Predictions of a model fitted to DFT for materials that may not exist.

ML-r2SCAN gives VOGe4 (Amm2) an interconnect figure of merit ρλ of 24.5 ×10⁻¹⁶ Ω m². ML-r2SCAN+rVV10 gives La3CaSb4 (Pm-3m, #221) an interconnect figure of merit ρλ of 30.3 ×10⁻¹⁶ Ω m². ML-r2SCAN gives ClCu4 (Imma, #74) an interconnect figure of merit ρλ of 17.9 ×10⁻¹⁶ Ω m². ML-r2SCAN gives Sn16NiCo3Ca8 (Amm2, #38) an interconnect figure of merit ρλ of 30.6 ×10⁻¹⁶ Ω m². ML-r2SCAN predicts that TiGa2Fe6N (C2/m, #12) has an interconnect figure of merit ρλ of 21.3 ×10⁻¹⁶ Ω m². ML-r2SCAN predicts that In28TaS3I4O32 (R3m, #160) has an interconnect figure of merit ρλ of 173 ×10⁻¹⁶ Ω m². ML-r2SCAN predicts that Al3Ga2Ba3 (Cmcm, #63) has an interconnect figure of merit ρλ of 36.7 ×10⁻¹⁶ Ω m². ML-r2SCAN predicts that Sc2SbP (P63/mmc, #194) has an interconnect figure of merit ρλ of 35.0 ×10⁻¹⁶ Ω m². ML-r2SCAN predicts that NbP4 (C2/c, #15) has an interconnect figure of merit ρλ of 24.0 ×10⁻¹⁶ Ω m². ML-r2SCAN predicts that Rh2Ti2Ca (I4/mmm, #139) has an interconnect figure of merit ρλ of 16.2 ×10⁻¹⁶ Ω m². ML-r2SCAN predicts that Sn2ZnAuBa2 (P-6m2, #187) has an interconnect figure of merit ρλ of 31.4 ×10⁻¹⁶ Ω m². ML-r2SCAN gives GaZnAuMn (F-43m, #216) an interconnect figure of merit ρλ of 11.5 ×10⁻¹⁶ Ω m². ML-r2SCAN predicts that Al2FeGa3 (P4mm, #99) has an interconnect figure of merit ρλ of 22.9 ×10⁻¹⁶ Ω m². ML-r2SCAN predicts that Sn3Zr5S (P63/mcm, #193) has an interconnect figure of merit ρλ of 30.1 ×10⁻¹⁶ Ω m². ML-r2SCAN predicts that GaMo2NbC2 (P63/mmc, #194) has an interconnect figure of merit ρλ of 12.5 ×10⁻¹⁶ Ω m². ML-r2SCAN predicts that SnLaCa2O6 (P21/c, #14) has an interconnect figure of merit ρλ of 102 ×10⁻¹⁶ Ω m².